# Machine-learning estimates for real and hypothetical materials (not first-principles results)

Q: What does ML-HSE06 give for trigonal HIK2 in P31m?
A: The predicted bandgap is 4.7 eV.

Task: estimate the ML-HSE06 result for rhombohedral BiMgSbSr2 in R32.
Answer: predicted bandgap 1.3 eV

Task: estimate the ML-HSE06 result for BeAs in P3m1.
Answer: predicted bandgap 0.0 eV

Task: estimate the ML-HSE06 result for tetragonal CoGaO4Sc in P4_1.
Answer: predicted bandgap 3.8 eV

Task: estimate the ML-HSE06 result for orthorhombic BrCl3CuK2 in Aea2.
Answer: predicted bandgap 2.5 eV

Q: What does ML-G0W0 with spin-orbit coupling give for monoclinic O5SnW in C2/c?
A: The predicted bandgap is 4.0 eV.

Task: estimate the ML-HSE06 result for monoclinic CaGe3Se4 in Pm.
Answer: predicted bandgap 1.0 eV

Q: What does ML-DD-RSH-CAM with spin-orbit coupling give for orthorhombic Ba3N4W in P2_12_12_1?
A: The predicted bandgap is 3.6 eV.

Task: estimate the ML-HSE06 with spin-orbit coupling result for monoclinic As3Be2SbSi2 in C2.
Answer: predicted bandgap 1.1 eV

Q: What does ML-HSE06 give for hexagonal Ge3Ho3Pd2Rh in P-62m (remark: 4f levels left out)?
A: The predicted bandgap is 0.0 eV.

Q: What does ML-HSE06 give for CuPbF5 in P1?
A: The predicted bandgap is 1.7 eV.

Q: What does ML-DD-RSH-CAM with spin-orbit coupling give for cubic GdO6PaRa2 in Fm-3m?
A: The predicted bandgap is 6.6 eV.

Q: What does ML-HSE06 give for CuAuSc2O4 in Pmmn?
A: The predicted bandgap is 3.0 eV.

Q: What does ML-HSE06 give for monoclinic CoO8TaTi2 in C2/m?
A: The predicted bandgap is 2.7 eV.

Q: What does ML-HSE06 give for Ga5As3S3 in Pmc21?
A: The predicted bandgap is 1.8 eV.

Task: estimate the ML-HSE06 result for Ba2AgAs in R-3m.
Answer: predicted bandgap 1.0 eV

Q: What does ML-HSEsol give for tetragonal AlBe15Ga8Ni8Te32 in P-4?
A: The predicted bandgap is 0.8 eV.

Task: estimate the ML-HSE06 result for triclinic Bi11O48PSc12 in P1.
Answer: predicted bandgap 2.4 eV

Task: estimate the ML-HSE06 result for monoclinic Cl4CsOTa in C2.
Answer: predicted bandgap 4.3 eV

Q: What does ML-HSE06 give for triclinic CF10Hf2In2Ta in P1?
A: The predicted bandgap is 1.4 eV.

Task: estimate the ML-HSE06 result for trigonal CaO6Te2 in P-31m.
Answer: predicted bandgap 2.0 eV

Q: What does ML-HSE06 give for rhombohedral Ag6Br7Cl12Os2Rb3 in R-3?
A: The predicted bandgap is 0.6 eV.

Q: What does ML-HSE06 give for tetragonal MgNi4S5 in I4/mmm?
A: The predicted bandgap is 1.4 eV.

Task: estimate the ML-HSE06 result for triclinic B4H3N2O6Rb3 in P1.
Answer: predicted bandgap 5.5 eV

Q: What does ML-HSE06 give for trigonal AlCdF6Na in P-31c?
A: The predicted bandgap is 7.3 eV.

Q: What does ML-HSE06 give for trigonal Au6Cl14Cs18Sb in P3m1?
A: The predicted bandgap is 0.8 eV.

Task: estimate the ML-HSE06 result for tetragonal Cl5FMo2V in I4mm.
Answer: predicted bandgap 3.0 eV

Q: What does ML-HSE06 give for orthorhombic Co2Ge2MoZr in Pmn2_1?
A: The predicted bandgap is 0.2 eV.

Q: What does ML-HSE06 give for orthorhombic Co2NbO8 in Cmm2?
A: The predicted bandgap is 1.0 eV.

Q: What does ML-HSE06 give for VSi19CN29H10 in P1?
A: The predicted bandgap is 2.7 eV.

Q: What does ML-HSE06 give for Ta3Al2AgO8 in Pmc21?
A: The predicted bandgap is 1.0 eV.

Q: What does ML-HSE06 give for monoclinic AgCsFeKO8 in Cm?
A: The predicted bandgap is 1.7 eV.